ML-r2SCAN+U predicts that Fe3SbAs4O16 (No. 42) has a logarithmic derivative of the magnetic moment with respect to volume of 0.07.